# Values estimated by a neural network for real and hypothetical materials

At the ML-r2SCAN+rVV10 with HSE06 band edges level, the Ru (11-20)–single-layer BiOCl interface (remark: this method failed a lab check) shows an electron injection barrier of -0.3 eV.

According to ML-r2SCAN+rVV10 with HSE06 band edges, the Pd (100)–single-layer BiOCl interface (remark: this method failed a lab check) has an electron injection barrier of 0.0 eV.

According to ML-r2SCAN+rVV10 with HSE06 band edges, the AuIn2 (111)–single-layer WSi2N4 interface (remark: this method failed a lab check) has an electron injection barrier of 0.9 eV.

At the ML-r2SCAN+rVV10 with HSE06 band edges level, the Ni (111)–single-layer HfSe2 interface (remark: this method failed a lab check) shows an electron injection barrier of 0.2 eV.

According to ML-r2SCAN+rVV10 with HSE06 band edges, the PdTe2–single-layer PtSe2 interface (remark: this method failed a lab check) has an electron injection barrier of 0.7 eV.

According to ML-r2SCAN+rVV10 with HSE06 band edges, the Cd (10-10)–single-layer SnSe interface (remark: this method failed a lab check) has an electron injection barrier of 0.7 eV.

At the ML-r2SCAN+rVV10 with HSE06 band edges level, the Rh (100)–single-layer WSSe (Se side down) interface (remark: this method failed a lab check) shows an electron injection barrier of 1.1 eV.

According to ML-r2SCAN+rVV10 with HSE06 band edges, the VTe2–single-layer WS2 interface (remark: this method failed a lab check) has an electron injection barrier of 1.1 eV.

According to ML-r2SCAN+rVV10 with HSE06 band edges, the CoSi2 (111)–single-layer GaTe interface (remark: this method failed a lab check) has an electron injection barrier of 1.3 eV.

According to ML-r2SCAN+rVV10 with HSE06 band edges, monolayer MoTe2 on Ti(0001) (remark: this method failed a lab check) has an electron injection barrier of 0.6 eV.

At the ML-r2SCAN+rVV10 with HSE06 band edges level, the graphite–single-layer WSSe (Se side down) interface (remark: this method failed a lab check) shows an electron injection barrier of 1.2 eV.

According to ML-r2SCAN+rVV10 with HSE06 band edges, monolayer HfS2 on Co(0001) (remark: this method failed a lab check) has an electron injection barrier of 0.3 eV.

At the ML-r2SCAN+rVV10 with HSE06 band edges level, the Nb2CS2–single-layer MoTe2 interface (remark: this method failed a lab check) shows an electron injection barrier of 1.4 eV.

According to ML-r2SCAN+rVV10 with HSE06 band edges, the HfN (100)–single-layer WSSe (Se side down) interface (remark: this method failed a lab check) has an electron injection barrier of 0.4 eV.

At the ML-r2SCAN+rVV10 with HSE06 band edges level, the PdBi2–single-layer WSSe (S side down) interface (remark: this method failed a lab check) shows an electron injection barrier of 0.3 eV.

According to ML-r2SCAN+rVV10 with HSE06 band edges, the PtTe–single-layer MoSe2 interface (remark: this method failed a lab check) has an electron injection barrier of 1.0 eV.

According to ML-r2SCAN+rVV10 with HSE06 band edges, the In (101)–single-layer HfSe2 interface (remark: this method failed a lab check) has an electron injection barrier of 0.2 eV.

At the ML-r2SCAN+rVV10 with HSE06 band edges level, monolayer HfS2 on Tl(0001) (remark: this method failed a lab check) shows an electron injection barrier of 0.2 eV.

According to ML-r2SCAN+rVV10 with HSE06 band edges, the Al (110)–single-layer HfSe2 interface (remark: this method failed a lab check) has an electron injection barrier of 0.2 eV.

According to ML-r2SCAN+rVV10 with HSE06 band edges, the Ta2Se–single-layer Bi2Te3 interface (remark: this method failed a lab check) has an electron injection barrier of -0.7 eV.

According to ML-r2SCAN+rVV10 with HSE06 band edges, the Ir (100)–single-layer GaTe interface (remark: this method failed a lab check) has an electron injection barrier of 0.9 eV.

At the ML-r2SCAN+rVV10 with HSE06 band edges level, monolayer h-BN on Ag(111) (remark: this method failed a lab check) shows an electron injection barrier of 2.7 eV.

According to ML-r2SCAN+rVV10 with HSE06 band edges, the NbSe2–single-layer α-In2Se3 (octahedral In down) interface (remark: this method failed a lab check) has an electron injection barrier of 0.3 eV.

According to ML-r2SCAN+rVV10 with HSE06 band edges, monolayer WS2 on Cd(0001) (remark: this method failed a lab check) has an electron injection barrier of 0.3 eV.

According to ML-r2SCAN+rVV10 with HSE06 band edges, monolayer TiS3 on Ru(10-10) (remark: this method failed a lab check) has an electron injection barrier of 0.0 eV.

At the ML-r2SCAN+rVV10 with HSE06 band edges level, the ZrSiS–single-layer SnS2 interface (remark: this method failed a lab check) shows an electron injection barrier of 0.3 eV.

According to ML-r2SCAN+rVV10 with HSE06 band edges, the Ir (111)–single-layer ZrSe2 interface (remark: this method failed a lab check) has an electron injection barrier of 0.5 eV.

At the ML-r2SCAN+rVV10 with HSE06 band edges level, the TiTe2–single-layer h-BN interface (remark: this method failed a lab check) shows an electron injection barrier of 3.8 eV.

At the ML-r2SCAN+rVV10 with HSE06 band edges level, the Sn (101)–single-layer BiOBr interface (remark: this method failed a lab check) shows an electron injection barrier of -0.4 eV.

According to ML-r2SCAN+rVV10 with HSE06 band edges, the TiN (100)–single-layer PtSe2 interface (remark: this method failed a lab check) has an electron injection barrier of 0.5 eV.

According to ML-r2SCAN+rVV10 with HSE06 band edges, the Hf (0001)–single-layer GaTe interface (remark: this method failed a lab check) has an electron injection barrier of 0.7 eV.

According to ML-r2SCAN+rVV10 with HSE06 band edges, monolayer BiOCl on ZrSiSe (remark: this method failed a lab check) has an electron injection barrier of 0.2 eV.